These calculated values have been blurred a little, so none is exact.

Checked the approximate HSE06 + SOC segregation energy from the bulk for Ga for Si in plane 3 (site 1, with 4 Si as neighbours) at a contact of amorphous Ti0.50Si0.50 on Si, sample 22 and got -0.30 eV.
The migration barrier (in all three dimensions) obtained with approximate DFT-HSE06 for vacancy-mediated In diffusion on the B sublattice in zinc-blende boron nitride (F-43m, charge state -3) is 3.38 eV.
For the metastable transition level above valence band (+3/+2) for the H-N pair (H_i–N_O) in cubic scandia (Ia-3), the approximate DFT-HSE06 value is 1.47 eV.
Property: hole barrier from the lower sheet into the upper; system: a ZrSe3/PdSe2 heterobilayer (remark: this method failed a lab check: barrier for holes); approximate r2SCAN+rVV10 with HSE06 band edges value: about 0.05 eV.
At the approximate DFT-HSE06 level, the transition level above valence band (+1/-1) for the vacancy-Cl pair (VTe–ClTe) in ZnTe (zinc telluride) (remark: the host may rearrange around Cl_Te–v_Te(+1); the host may rearrange around Cl_Te–v_Te(-1)) is about 1.3 eV.
Property: shift of the band offsets (In0.5Al0.5P less In0.5Ga0.5P); system: Bi in place of P at the interface of In0.5Al0.5P on In0.5Ga0.5P(001) (0.78×10¹⁴ per cm²); approximate DFT-r2SCAN value: about 0.0 eV.
With exchange and correlation described by approximate DFT-HSE06, the binding energy (positive if they attract) (Fermi level at mid-gap) for the Ga-C pair (GaAl–CN) in AlN (aluminum nitride) is 0.15 eV.
Approximate DFT-HSE06 | O on N's site next to Y on Al's site in wurtzite AlN (P63mc) | binding energy (positive if they attract) (Fermi level at mid-gap) | 1.0 eV
With exchange and correlation described by approximate HSE06 + SOC, the electron barrier from the first layer into the second for the Al0.75Ga0.25N/AlN heterojunction, (0001) orientation, at the in-plane lattice constant of Al0.75Ga0.25N is 0.71 eV.
Modelling As on Ga's site next to O on As's site in zinc-blende GaAs (F-43m) (remark: the host may rearrange around O_As(-1)) with approximate DFT-r2SCAN, one finds that the binding energy (positive if they attract) (As_Ga(0) + O_As(-1) → As_Ga–O_As(-1)) is 1.05 eV.
In the approximate DFT-HSE06 description of Cl as an interstitial at the interface of Si0.5Ge0.5 on Si(110) (1.19×10¹⁴ per cm²) (remark: the alloy is an ordered stand-in), the partition energy (inside Si0.5Ge0.5 less inside Si) is -0.3 eV.
The approximate DFT-r2SCAN prediction for the free energy of segregation to grain boundaries of Al alloyed with Hg (T = 500 K) is -0.47 eV.
The hole barrier from the lower sheet into the upper that approximate r2SCAN+rVV10 with HSE06 band edges assigns to LaOBr on CdI2 (remark: this method failed a lab check: barrier for holes) is about 1.33 eV.
The table lists the approximate DFT-r2SCAN segregation energy (from the interior of In0.5Ga0.5As) for substitutional Be on the Ga or In site at the In0.5Ga0.5As/InP(001) heterointerface (1.43×10¹⁴/cm²) as 0.07 eV.
